Approximate values from a learned model for real and hypothetical materials (not calculations).

glassy Al<sub>30</sub>Ge<sub>4</sub>Sb<sub>3</sub>Te<sub>63</sub> was studied in ML-r2SCAN+rVV10 (remark: a learned potential made the glass), where its E-modulus equals 26 GPa.

Within ML-r2SCAN+rVV10, glassy Al<sub>0.78</sub>B<sub>0.11</sub>Si<sub>0.11</sub>O<sub>0.777</sub>N<sub>0.518</sub> (remark: a learned potential made the glass) is found to have an E-modulus of 179 GPa.

Within ML-r2SCAN+rVV10, glassy 73SiO<sub>2</sub>·14TiO<sub>2</sub>·13ZrO<sub>2</sub> (remark: a learned potential made the glass) is found to have an E-modulus of 66 GPa.

Within ML-r²SCAN, glassy Al<sub>39</sub>B<sub>48</sub>Br<sub>13</sub> (remark: a learned potential made the glass; the modulus is about 15% above a fully relaxed glass's) is found to have an E-modulus of 105 GPa.

Within ML-r2SCAN+rVV10, amorphous Sn57Mo28Ge15 oxide (remark: a learned potential made the glass) is found to have an E-modulus of 84 GPa.

amorphous Mg60Ge25Si15 oxide was studied in ML-r2SCAN+rVV10 (remark: a learned potential made the glass), where its E-modulus equals 105 GPa.

Within ML-r2SCAN+rVV10, amorphous Si78La19Al3 oxynitride with 63% N (remark: a learned potential made the glass) is found to have an E-modulus of 146 GPa.

Within ML-r2SCAN+rVV10, glassy Te<sub>49</sub>S<sub>51</sub> (remark: a learned potential made the glass) is found to have an E-modulus of 16 GPa.

glassy P<sub>18</sub>Se<sub>82</sub> was studied in ML-r2SCAN+rVV10 (remark: a learned potential made the glass), where its E-modulus equals 13 GPa.

glassy 72.8La<sub>2</sub>O<sub>3</sub>·24.6HfO<sub>2</sub>·2.6Sc<sub>2</sub>O<sub>3</sub> was studied in ML-r2SCAN+rVV10 (remark: a learned potential made the glass), where its E-modulus equals 85 GPa.

Within ML-r2SCAN+rVV10, glassy La<sub>80</sub>H<sub>20</sub> (mass density 2.149 g cm⁻³) (remark: a learned potential made the glass) is found to have an E-modulus of 36 GPa.

Within ML-r2SCAN+rVV10, amorphous Ta57Al25Si18 oxide (remark: a learned potential made the glass) is found to have an E-modulus of 87 GPa.

amorphous Si66Sr34 oxynitride with 20% N was studied in ML-r2SCAN+rVV10 (remark: a learned potential made the glass), where its E-modulus equals 79 GPa.

glassy Ba<sub>29</sub>Se<sub>48</sub>S<sub>23</sub> was studied in ML-r2SCAN+rVV10 (remark: a learned potential made the glass), where its E-modulus equals 25 GPa.

Within ML-r2SCAN+rVV10, glassy 88.9TeO<sub>2</sub>·11.1Nb<sub>2</sub>O<sub>5</sub> (remark: a learned potential made the glass) is found to have an E-modulus of 51 GPa.

amorphous H34N26Ga31B9 at 2.419 g/cm³ was studied in ML-r2SCAN+rVV10 (remark: a learned potential made the glass), where its E-modulus equals 167 GPa.

Within ML-r2SCAN+rVV10, glassy Zn<sub>26</sub>Te<sub>17</sub>Se<sub>57</sub> (remark: a learned potential made the glass) is found to have an E-modulus of 24 GPa.

Within ML-r2SCAN+rVV10, amorphous Te24Sb22Se54 (remark: a learned potential made the glass) is found to have an E-modulus of 19 GPa.

glassy Si<sub>73</sub>N<sub>19</sub>O<sub>3</sub>H<sub>5</sub> (mass density 2.163 g cm⁻³) was studied in ML-r2SCAN+rVV10 (remark: a learned potential made the glass), where its E-modulus equals 103 GPa.

amorphous Ga55Ti14P16Nb15 was studied in ML-r²SCAN (remark: a learned potential made the glass; the modulus is about 15% above a fully relaxed glass's), where its E-modulus equals 116 GPa.

Within ML-r2SCAN+rVV10, glassy Hf<sub>0.93</sub>Al<sub>0.07</sub>O<sub>1.766</sub>N<sub>0.133</sub> (remark: a learned potential made the glass) is found to have an E-modulus of 156 GPa.

Within ML-r2SCAN+rVV10, glassy 63.1WO<sub>3</sub>·20.3SiO<sub>2</sub>·7Ga<sub>2</sub>O<sub>3</sub>·9.6SnO<sub>2</sub> (remark: a learned potential made the glass) is found to have an E-modulus of 42 GPa.

glassy Ge<sub>14</sub>Te<sub>25</sub>Se<sub>61</sub> was studied in ML-r2SCAN+rVV10 (remark: a learned potential made the glass), where its E-modulus equals 15 GPa.

Within ML-r2SCAN+rVV10, glassy 87.6ZrO<sub>2</sub>·12.4La<sub>2</sub>O<sub>3</sub> (remark: a learned potential made the glass) is found to have an E-modulus of 122 GPa.